ML-r²SCAN predicts that Y8Al12Zn5Te5As20 in Cm, #8 has a static dielectric constant of 16.

ML-r²SCAN gives Ba2CdO3 in Immm, #71 a static dielectric constant of 30.

ML-r²SCANh predicts that Al2Tl2ZnHgTe6 in Imma, #74 has a static dielectric constant of 22.

ML-r²SCAN, with HSE06's ε∞ gives Cd3MnS4 in P3m1, #156 a static dielectric constant of 8.

ML-r²SCAN gives Bi3Tl5S12 in P-1, #2 a static dielectric constant of 55.

ML-r²SCAN and r²SCAN+rVV10 predicts that Ba2Zn2As3 in C2/m, #12 has a static dielectric constant of 20.

ML-r²SCAN gives Na2NiB2O5 in C2/c, #15 a static dielectric constant of 7.

ML-r²SCAN+U and HSE06 predicts that La2Mg2S5 in Ima2, #46 has a static dielectric constant of 17.

ML-r²SCAN+U and HSE06 gives Ca4Cr3O3(SbO3)3(CO3) in P63, #173 a static dielectric constant of 12.

ML-r²SCAN gives Sr2Mg3ZnBi2S9 in Cmc21, #36 a static dielectric constant of 29.

ML-r²SCAN predicts that Hf3Mg3Ti3Co6Bi8 in P21, #4 has a static dielectric constant of 34.

ML-HSE gives Mn2Co2Bi4O13 in F222, #22 a static dielectric constant of 53.

ML-r²SCAN predicts that Ca2Sn7O16 in R-3, #148 has a static dielectric constant of 12.

ML-HSEsol predicts that CdBi2Ta2O9 in Cmc21, #36 has a static dielectric constant of 68.

ML-r²SCAN gives La3YO6 in R-3 a static dielectric constant of 16.

ML-r²SCAN and r²SCAN+rVV10 predicts that Cs2Hg3F8 in Cm, #8 has a static dielectric constant of 9.

ML-r²SCAN0 gives LiTlF4 in I41/a a static dielectric constant of 9.

ML-r²SCAN predicts that Li3La3Si2P8 in C2 has a static dielectric constant of 20.

ML-r²SCAN gives Ag2InSiSe2S2 in C2 a static dielectric constant of 11.

ML-r²SCAN and r²SCAN+rVV10 gives CaYAsSe in R3m a static dielectric constant of 17.

ML-r²SCAN predicts that La2O2Se in P-3m1, #164 has a static dielectric constant of 16.

ML-r²SCAN and PBEsol+U predicts that MnMo2O7 in C2/c has a static dielectric constant of 9.

ML-r²SCAN gives YZr2Pt2CuSb4 in Cc, #9 a static dielectric constant of 27.

ML-r²SCANh predicts that NdPaTe4 in R-3m, #166 has a static dielectric constant of 25.

ML-HSE predicts that HfGeBiP3O13 in R-3m, #166 has a static dielectric constant of 15.

ML-HSE06+D3 predicts that BaLiThBeTe4 in R3, #146 has a static dielectric constant of 16.

ML-r²SCAN gives Sr3S2F2 in I213, #199 a static dielectric constant of 10.

ML-r²SCAN+U, with HSE06's ε∞ gives Ti2Ba3O10 in Pmn21, #31 a static dielectric constant of 17.

ML-r²SCAN and HSE06 gives Y3BiO6 in Ia-3, #206 a static dielectric constant of 21.

ML-r²SCAN+rVV10 and HSE06 gives CuPt2O2N2H10Cl2 in P-1, #2 a static dielectric constant of 5.7.

ML-r²SCANh gives Al2MoO6 in I41/acd, #142 a static dielectric constant of 14.

ML-r²SCANh predicts that TaSbO5 in Cc, #9 has a static dielectric constant of 18.